Estimates, from a fitted model

Each compound, then its ML-estimated band gap [eV]
AgBe2InSe4 is 2.22
Ga1.84Rh0.16O3 is 3.86
Lu0.75Tm0.25PO4 is 8.30
Rb2CdGe3S8 is 3.03
Gd0.2Lu0.8VO4 is 3.68
Br6In2Pb2 is 2.60
CeOF is 3.10
Ba2CdSb2 is 0.75
La0.94Y0.06CuTeO is 2.29
C3N3NaNi is 2.83
ReTe1.8Se0.2Cl12 is 1.83
Mg3CdTe3.95S0.05 is 2.72
AgCd0.98Mg0.02AsS3 is 2.13
PbIn6Te9.9F0.1 is 0.91
HNbO7Se2 is 3.74
Bi3KSe5 is 0.48